Values estimated by a neural network for known or invented materials (not calculations):

compound; functional; remark; effective work function [eV]
crystalline Ni3Mg on amorphous Al2O3 with 4.5 O/nm² between them; ML-r2SCAN meta-GGA; "a learned potential made the glass; this method failed a lab check"; 4.67